Surrogate-model predictions

GaP in F-43m, +2 state of Pd(i), zinc-blende / ML-predicted r2SCAN / migration barrier: 0.78 eV
Si2N2O in Cmc21, +5 state of the P interstitial, orthorhombic / ML-predicted HSE06 / rate-limiting migration barrier: 2.2 eV
TiN in Fm-3m, Re substituting N and migrating via a N vacancy, rock-salt / ML-predicted r2SCAN / kinetic barrier to long-range diffusion: 3.93 eV
MgO, Ba(Mg) diffusing via V(Mg), q = -2, rock-salt / ML-HSE06 / migration barrier: 2.6 eV
zinc-blende GaSb, Bi_i^+1 / estimated r2SCAN / migration barrier: 1.08 eV
fluorite-type CoSi2, Pd_Si + V_Si complex / ML-estimated r2SCAN / migration barrier: 1.83 eV
Ga2O3 in C2/m, mobile interstitial Co in the 0 charge state, β-phase / surrogate HSE06 / rate-limiting migration barrier: 0.09 eV
monoclinic HfO2, 0 state of diffusing Ag interstitials / ML-r2SCAN / migration enthalpy: 2.05 eV
SiO2, Y in interstitial configuration, q = +3, α-quartz / ML-predicted r2SCAN / migration barrier: 0.51 eV
SiC in P63mc, +3 state of mobile interstitial W, 4H / ML-r2SCAN / migration enthalpy: 2.01 eV
germanium, Se on Ge moving with a neighbouring V_Ge in charge state +1 / surrogate r2SCAN / migration barrier: 1.41 eV
Mo in Im-3m, As migration by the vacancy mechanism, bcc, on Mo's site, paired with a vacancy of Mo / surrogate r2SCAN / migration energy: 1.52 eV